Estimates for ideal, clean interfaces

| Formula | Functional | Remark | Work of separation [J/m²] |
|---|---|---|---|
| PdHg(110) (P4/mmm) grown on TaNi3(100) (Pmmn) | surrogate r2SCAN+rVV10 | - | 3.2 |
| interface between La(111) and Ti-terminated Ti3SiC2(0001) | surrogate r2SCAN+rVV10 | this method has passed no lab check, and failed one on pairs that react | 2.6 |
| P63/mmc VP(10-10) on F-43m GaSb(100) | surrogate r2SCAN+rVV10 | this method failed a lab check: work of separation | 1.6 |
| Fm-3m ScSe(100) on Pm-3m Pd3Sn(100) | surrogate r2SCAN+rVV10 | - | 2.6 |
| Ti3Ge(101) (I-4) grown on Si2N2O(100) (Cmc2_1) | surrogate r2SCAN+rVV10 | this method failed a lab check: work of separation | 3.8 |
| YB4(110) (P4/mbm) grown on ThRh3(100) (Pm-3m) | surrogate r2SCAN+rVV10 | - | 4.8 |
| P-6m2 ZrTe(10-10) on P21/c Ca3WO6(010) | surrogate r2SCAN+rVV10 | this method failed a lab check: work of separation | 0.3 |
| GdNbO4(010) (C2/c) grown on Ba2ZnN2(101) (I4/mmm) | surrogate r2SCAN+rVV10 | - | 0.5 |
| CaF2(110) (Fm-3m) grown on Li2S(110) (Fm-3m) | surrogate r2SCAN+rVV10 | - | 1 |
| Pm-3m NbRh3(111) on Pm-3m HoTl(111) | surrogate r2SCAN+rVV10 | - | 3.4 |
| TiC(100) (Fm-3m) grown on B6P(10-11) (R-3m) | surrogate r2SCAN+rVV10 | this method failed a lab check: work of separation | 2.4 |
| Pm-3m HoRh(111) on Pm-3m RuAl(110) | surrogate r2SCAN+rVV10 | - | 3.5 |
| Immm V3B4(110) on R-3m LiRhO2(10-14) | surrogate r2SCAN+rVV10 | this method failed a lab check: work of separation | 3.7 |
| MnSb(10-10) (P6_3/mmc) grown on V3B2(110) (P4/mbm) | surrogate r2SCAN+rVV10 | - | 3.3 |
| MoP(10-11) (P-6m2) grown on LaTe(100) (Fm-3m) | surrogate r2SCAN+rVV10 | - | 1.9 |
| LaOF(100) (P4/nmm) grown on ZrOS(110) (P2_13) | surrogate r2SCAN+rVV10 | - | 2 |
| SrS2(001) (I4/mcm) grown on Rh2S3(100) (Pbcn) | surrogate r2SCAN+rVV10 | - | 1.2 |
| KAlF4(001) (P4/mbm) grown on Zr3GeO8(001) (I-42m) | surrogate r2SCAN+rVV10 | - | 0.3 |
| LaBi(100) (Fm-3m) grown on SrCN2(01-12) (R-3m) | surrogate r2SCAN+rVV10 | this method failed a lab check: work of separation | 0.6 |
| MoC(10-10) (P-6m2) grown on Co2B(110) (I4/mcm) | surrogate r2SCAN+rVV10 | - | 5.4 |
| FePt(001) (P4/mmm) grown on ZrRh3(111) (Pm-3m) | surrogate r2SCAN+rVV10 | - | 4.5 |
| ZnCr2O4(110) (Fd-3m) grown on TiCoSb(110) (F-43m) | surrogate r2SCAN+rVV10 | - | 2.5 |
| Dy(10-10) (P6_3/mmc) grown on Li(110) (Im-3m) | surrogate r2SCAN+rVV10 | - | 1.3 |
| Ti5Si4(001) (P4_12_12) grown on LaSb(100) (Fm-3m) | surrogate r2SCAN+rVV10 | - | 1.8 |